# A fitted model's guesses for possibly hypothetical materials (not calculations)

ML-r2SCAN gives Cr₄Sn₉Ge₃Ru₁₆ in Pmmm a real part ε1 of the complex permittivity for 633 nm light of 5.5.